Estimates from a network trained on simulations for known or invented materials.

ML-r2SCAN predicts that GaAs2O6 (P63, #173) has an electronic part of the relative permittivity (ε_el) of 3.21.
ML-HSE06 predicts that VNpCaO6 (P21/c, #14) has an electronic part of the relative permittivity (ε_el) of 3.93.
ML-r2SCAN gives Lu7Y8ScO16(O2)8 (Cm) an electronic part of the relative permittivity (ε_el) of 3.91.
ML-r2SCAN predicts that BaWN3 (C2/m) has an electronic dielectric permittivity ε_el (r2SCAN meta-GGA) of 7.49.
ML-HSE06 predicts that Ca4Nb3VO14 (P-1) has an electronic part of the relative permittivity (ε_el) of 4.62.
ML-r2SCAN gives SrCN2 (strontium cyanamide) (Pnnm, #58) an electronic part of the relative permittivity (ε_el) of 3.00.
ML-HSE06 predicts that Mn3Sr2O8 (C2/m, #12) has an electronic part of the relative permittivity (ε_el) of 4.81.
ML-r2SCAN+U and HSE06 predicts that K4V6Co2O13 (P-3m1) has an electronic part of the relative permittivity (ε_el) of 4.74.
ML-r2SCANh gives HfGeO4 (hafnium germanate) (I41/a, #88) an electronic part of the relative permittivity (ε_el) of 4.10.
ML-r2SCAN and HSE06 gives YAM (yttrium aluminum monoclinic) an electronic part of the relative permittivity (ε_el) of 3.29.
ML-r2SCAN gives KSbS2 (C2/c, #15) an electronic part of the relative permittivity (ε_el) of 5.26.
ML-r2SCAN predicts that Cr3Zn2CaBa6N12 (P1, #1) has an electronic part of the relative permittivity (ε_el) of 6.34.